Sc₅SiSe₄ (No. 87) / ML-DFT-r2SCAN / B/G ratio 1.58
La₂CoMg₃Ge₄ (No. 115) / ML-DFT-r2SCAN / B/G ratio 1.67
Mg₃Cu₄At₄ (No. 71) / ML-DFT-r2SCAN / B/G ratio 2.98
Sc₄Zn₂Cu (No. 166) / ML-DFT-r2SCAN / B/G ratio 1.93
ZrCo4Au3 (I4/mmm) / ML-DFT-r2SCAN / B/G ratio 2.54
Y16Zr9Cu4Au3 (Pm) / ML-DFT-r2SCAN / B/G ratio 2.09
Nd3UBe3CuPd24 (P1) / ML-DFT-r2SCAN / B/G ratio 3.26
TeNp₄O₁₂ (No. 4) / ML-r2SCAN+U / B/G ratio 1.87
FrCaP (No. 54) / ML-r2SCAN+rVV10 / B/G ratio 2.11
Y2HfZn6 (P6/mmm) / ML-DFT-r2SCAN / B/G ratio 1.53
La₂Pu₄ZrNi₂ (No. 12) / ML-DFT-r2SCAN / B/G ratio 2.11
LaPt2GeSi (I4mm) / ML-DFT-r2SCAN / B/G ratio 3.04
RbTl9Po2Cl6 (Pm) / ML-r2SCAN+rVV10 / B/G ratio 2.52
NbNiGa (F-43m) / ML-DFT-r2SCAN / B/G ratio 1.82
Ba₂RhPtGe₄ (No. 38) / ML-r2SCAN+rVV10 / B/G ratio 2.65
K₂Sc₄Cu₄S₉ (No. 125) / ML-DFT-r2SCAN / B/G ratio 1.72